Approximate values: calculated results with some random noise added.

For the work of separation of a Pt3Ge (101) (I4/mcm)/PrMg (111) (Pm-3m) stack, approximate r²SCAN+rVV10 yields about 4.2 J/m².
Next is a pair made of an interstitial oxygen atom and a substitutional arsenic impurity (O_i–As_Si) in diamond cubic silicon, where approximate hybrid DFT (HSE06) puts the binding energy Eb (positive = bound) for neutral pair from neutral constituents at about -0.27 eV.
The entry for a bilayer with HfSe3 on top of PtTe2 (remark: unreliable, as it has next to no gap) records the approximate r²SCAN+rVV10 with HSE06 band edges band offset CBM(HfSe3) − CBM(PtTe2) as about -1.0 eV.
Our approximate hybrid DFT (HSE06) estimate of the three-dimensional migration energy for interstitial aluminum (Al_i) diffusion in zinc-blende gallium antimonide (F-43m, q = +1) is 2.05 eV.
Going by approximate DFT (r2SCAN), the metastable acceptor level (0/−) above Ev for B on Si's site next to interstitial H in Si2N2O (Cmc21) should be 5.3 eV.
The approximate hybrid DFT (HSE06) result for the metastable acceptor level (0/−) below Ec of a substitutional magnesium impurity at the titanium site (MgTi) in rutile titanium dioxide (remark: sensitive to the host's soft mode) is about 3.16 eV.
